crystal; space group; case; theory; remark; result
NbSnO4; Cm, monoclinic; copper at an interstitial site (Cu_{i}); an ML model of the study of a defect (r2SCAN, against HSE06's band edges); further charges may be stable; ΔHf of the defect at EF = E_VBM + Eg/2 in its most favorable growth limit 0.96 eV
ScSe2; C2/m, monoclinic; substitutional antimony on the selenium site (Sb_{Se}), in the growth that favours it most; ML-r2SCAN with HSE06 band edges; further charges may be stable; midgap formation energy 2.37 eV
In6Ag2Te3P4Se; Cmcm; interstitial Pd; an ML model of the study of a defect (r2SCAN+rVV10, against HSE06's band edges); further charges may be stable; ΔHf of the defect at EF = E_VBM + Eg/2 in its most favorable growth limit 1.37 eV
ordered Mg0.125Cd0.875O; P3m1, trigonal; substitutional chlorine on the oxygen site (Cl_{O}), in the growth that favours it most; ML-r2SCAN with HSE06 band edges; further charges may be stable; midgap formation energy -1.00 eV
ZnSiAsP; Cc, monoclinic; substitutional chromium on the arsenic site (Cr_{As}), in the growth that favours it most; ML-r2SCAN with HSE06 band edges; further charges may be stable; midgap formation energy 1.82 eV
ZnCN2 (zinc cyanamide); I-42d, tetragonal; rhodium at an interstitial site (Rh_{i}), in the growth that favours it most; ML-r2SCAN with HSE06 band edges; further charges may be stable; midgap formation energy 4.39 eV
SnCdAg2SeS3; Cm, monoclinic; substitutional indium on the cadmium site (In_{Cd}), in the growth that favours it most; ML-r2SCAN+rVV10 with HSE06 band edges; further charges may be stable; midgap formation energy 0.25 eV
MgBeSn2As4; I-4; Al on Mg's site, in the growth that favours it most; ML-r2SCAN+rVV10 with HSE06 band edges; further charges may be stable; midgap formation energy 0.10 eV
ScVO4; I41/amd; S on O's site; an ML model of the study of a defect (r2SCAN, against HSE06's band edges); further charges may be stable; ΔHf of the defect at EF = E_VBM + Eg/2 in its most favorable growth limit 2.43 eV
K2SiO3 (potassium metasilicate); P2_1/c, monoclinic; oxygen vacancy (V_{O}), in the growth that favours it most; ML-r2SCAN with HSE06 band edges; further charges may be stable; midgap formation energy 0.71 eV
Sc2TiO5; Cmc21; Bi on Ti's site; an ML model of the study of a defect (r2SCAN, against HSE06's band edges); further charges may be stable; ΔHf of the defect at EF = E_VBM + Eg/2 in its most favorable growth limit 1.90 eV
Zr2CuN3; P6_3/mcm, hexagonal; nitrogen-on-copper antisite defect (N_{Cu}), in the growth that favours it most; ML-r2SCAN with HSE06 band edges; further charges may be stable; midgap formation energy 3.63 eV
TeHf2O6; C2/c, monoclinic; hafnium-on-tellurium antisite defect (Hf_{Te}), in the growth that favours it most; ML-r2SCAN with HSE06 band edges; further charges may be stable; midgap formation energy 0.91 eV
CuSc3O6; P-31m; interstitial Ir, in the growth that favours it most; ML-r2SCAN+rVV10 with HSE06 band edges; further charges may be stable; midgap formation energy 4.25 eV
CdLiCsGeP4; I-4, tetragonal; nickel at an interstitial site (Ni_{i}); an ML model of the study of a defect (r2SCAN, against HSE06's band edges); further charges may be stable; ΔHf of the defect at EF = E_VBM + Eg/2 in its most favorable growth limit 1.64 eV
Cu2MgGeSe3S; Cm; F on Se's site; an ML model of the study of a defect (r2SCAN, against HSE06's band edges); further charges may be stable; ΔHf of the defect at EF = E_VBM + Eg/2 in its most favorable growth limit 1.90 eV
ordered Ba0.25Sr0.75F2; Pm-3m, cubic; substitutional lanthanum on the barium site (La_{Ba}), in the growth that favours it most; ML-r2SCAN with HSE06 band edges; further charges may be stable; midgap formation energy -2.72 eV
PbZrO3; Pbam; Tl on Pb's site; an ML model of the study of a defect (r2SCAN, against HSE06's band edges, with one trapped carrier's self-interaction removed); further charges may be stable; ΔHf of the defect at EF = E_VBM + Eg/2 in its most favorable growth limit -0.24 eV
AgKTeSe3; P21/m; O on Se's site, in the growth that favours it most; ML-r2SCAN+rVV10 with HSE06 band edges; further charges may be stable; midgap formation energy 0.91 eV
Tm2Ag2SeS3; C2, monoclinic; substitutional strontium on the silver site (Sr_{Ag}), in the growth that favours it most; ML-r2SCAN+rVV10 with HSE06 band edges; further charges may be stable; midgap formation energy 1.74 eV
SrTe2; I4/mmm, tetragonal; substitutional nitrogen on the tellurium site (N_{Te}); an ML model of the study of a defect (r2SCAN, against HSE06's band edges); further charges may be stable; ΔHf of the defect at EF = E_VBM + Eg/2 in its most favorable growth limit 3.90 eV
CaAs; P-62m, hexagonal; substitutional nitrogen on the arsenic site (N_{As}), in the growth that favours it most; ML-r2SCAN+rVV10 with HSE06 band edges; further charges may be stable; midgap formation energy 2.28 eV
Mg3Po2Se; Cc, monoclinic; selenium-on-polonium antisite defect (Se_{Po}), in the growth that favours it most; ML-r2SCAN+rVV10 with HSE06 band edges; further charges may be stable; midgap formation energy 0.07 eV
Sc4SrO7; C2/c, monoclinic; substitutional nitrogen on the oxygen site (N_{O}), in the growth that favours it most; ML-r2SCAN with HSE06 band edges; further charges may be stable; midgap formation energy 1.52 eV
Al14Mg3O24; Cm, monoclinic; substitutional nitrogen on the oxygen site (N_{O}), in the growth that favours it most; ML-r2SCAN with HSE06 band edges; further charges may be stable; midgap formation energy 0.99 eV
MgLi2Br4; Cmmm, orthorhombic; substitutional indium on the lithium site (In_{Li}), in the growth that favours it most; ML-r2SCAN with HSE06 band edges; further charges may be stable; midgap formation energy 0.99 eV
Cd2SiGeP4; I-4, tetragonal; substitutional aluminum on the silicon site (Al_{Si}), in the growth that favours it most; ML-r2SCAN with HSE06 band edges; further charges may be stable; midgap formation energy 0.07 eV
ordered Zr0.5Ti0.5O2; P2/c, monoclinic; substitutional indium on the titanium site (In_{Ti}), in the growth that favours it most; ML-r2SCAN with HSE06 band edges; further charges may be stable; midgap formation energy 0.72 eV
LiGeBO4; I-4; Zn on Li's site, in the growth that favours it most; ML-r2SCAN with HSE06 band edges; further charges may be stable; midgap formation energy 0.26 eV
Y2BaGe2O8; C2/c, monoclinic; substitutional chromium on the germanium site (Cr_{Ge}), in the growth that favours it most; ML-r2SCAN with HSE06 band edges; further charges may be stable; midgap formation energy 0.39 eV
GaZnAsS; R3m, rhombohedral; substitutional sodium on the gallium site (Na_{Ga}); an ML model of the study of a defect (r2SCAN, against HSE06's band edges); further charges may be stable; ΔHf of the defect at EF = E_VBM + Eg/2 in its most favorable growth limit 2.14 eV
CdS (cadmium sulfide); P6_3mc, hexagonal; substitutional oxygen on the sulfur site (O_{S}), in the growth that favours it most; ML-r2SCAN+rVV10 with HSE06 band edges; further charges may be stable; midgap formation energy 0.57 eV